According to ML-r2SCAN+rVV10, CaSc2S4 (Fd-3m) has a direction-averaged phonon thermal conductivity of the isotopically pure crystal at room temperature from the Boltzmann transport equation with r2SCAN of 5.3 W m-1 K-1. At the ML-DFT (r2SCAN) level, triclinic LiAcMo<sub>6</sub>Se<sub>6</sub>S<sub>2</sub> (P1, #1) shows a r2SCAN-calculated ε<sub>inf</sub> of 12.2. According to ML-r2SCAN+rVV10 on a learned potential's paths, Cd migration by the interstitial mechanism in Mg2Cd3Te5 (Pnma) (charge: 2, path: the easiest) has a migration barrier E<sub>m</sub> of 0.43 eV. According to ML-DFT (r2SCAN), a neutral scandium vacancy (V<sub>Sc</sub>) in tetragonal scandium copper germanide ScCu<sub>2</sub>Ge<sub>2</sub> (I4/mmm, #139) (at the Sc-rich extreme) has a formation energy E<sub>f</sub> of 3.26 eV. According to ML-DFT (r2SCAN), a crystalline Ta<sub>3</sub>NbN<sub>4</sub>/HfSiO<sub>4</sub> stack, interfacial oxygen 2 nm⁻² (remark: a learned potential made the glass; this method failed a lab check) has an effective metal work function of 4.52 eV. According to ML-r2SCAN+rVV10 with HSE06 band edges, Ru(0001)/ML SnS<sub>2</sub> (remark: this method failed a lab check) has an n-type Schottky barrier height of 0.81 eV. According to ML-DFT (r2SCAN), tetragonal LaBi<sub>2</sub>O<sub>4</sub>Cl (P4/mmm, #123) has an ε<sub>s</sub> of 33.2. According to ML-r2SCAN+U+rVV10, monoclinic Na<sub>4</sub>Li<sub>6</sub>Np<sub>2</sub>Cr<sub>3</sub>Cl<sub>26</sub> (C2/c, #15) has an electron band mass of 18.9 m₀.